- P-3m1 Ni2In3(01-11)/Fm-3m CaSe(100): ML-r²SCAN+rVV10 with HSE06 band edges (remark: this method failed a lab check) φ_Bn 1.06 eV
- Fm-3m Ag(111)/Fm-3m CaS(100): ML-r²SCAN+rVV10 with HSE06 band edges (remark: this method failed a lab check) φ_Bn 1.05 eV
- Fm-3m InTe(111)/I41/amd HfSiO4(101): ML-r²SCAN+rVV10 with HSE06 band edges (remark: this method failed a lab check) φ_Bn 3.79 eV
- P63/mmc V2AlC(0001)/Pnma LaYO3(100): ML-r²SCAN+rVV10 with HSE06 band edges (remark: this method failed a lab check) φ_Bn 1.79 eV
- P63/mmc Ti(10-10)/Pnma LaBO3(100): ML-r²SCAN+rVV10 with HSE06 band edges (remark: this method failed a lab check) φ_Bn 1.87 eV
- Fm-3m NbC(100)/I-42d CdSiAs2(101): ML-r²SCAN+rVV10 with HSE06 band edges (remark: this method failed a lab check) φ_Bn 0.81 eV
- Pmmn Cu3Al(021) on Cmcm BaPdS2(110): ML-r²SCAN+rVV10 with HSE06 band edges (remark: this method failed a lab check) φ_Bn 0.03 eV
- Fddd TiGe2(010)/F-43m BAs(110): ML-r²SCAN+rVV10 with HSE06 band edges (remark: this method failed a lab check) φ_Bn 1.29 eV
- Pm-3m TmAu(110)/Fm-3m PbS(100): ML-r²SCAN+rVV10 with HSE06 band edges (remark: this method failed a lab check; 4f levels left out) φ_Bn -0.23 eV
- P63/mmc Ti2AlC(0001)/R-3m RbLuSe2(0001): ML-r²SCAN+rVV10 with HSE06 band edges (remark: this method failed a lab check) φ_Bn 2.73 eV
- Fd-3m Bi2Ir2O7(111) on P63/mmc BN(0001): ML-r²SCAN+rVV10 with HSE06 band edges (remark: this method failed a lab check) φ_Bn 2.50 eV
- R-3m PtCoO2(01-12) on Fm-3m MgS(100): ML-r²SCAN+rVV10 with HSE06 band edges (remark: this method failed a lab check) φ_Bn 2.13 eV
- Pmmn Cu3Ge(001)/Fm-3m Na2Se(111): ML-r²SCAN+rVV10 with HSE06 band edges (remark: this method failed a lab check) φ_Bn 1.14 eV
- I41md NbP(001) on P21/m ZrSe3(001): ML-r²SCAN+rVV10 with HSE06 band edges (remark: this method failed a lab check) φ_Bn 0.04 eV
- P213 RhSi(100)/P21/m HfSe3(10-1), fit 2: ML-r²SCAN+rVV10 with HSE06 band edges (remark: this method failed a lab check) φ_Bn 0.72 eV
- P4/mmm CoPt(101) on R-3 ZnTiO3(0001): ML-r²SCAN+rVV10 with HSE06 band edges (remark: this method failed a lab check) φ_Bn 1.64 eV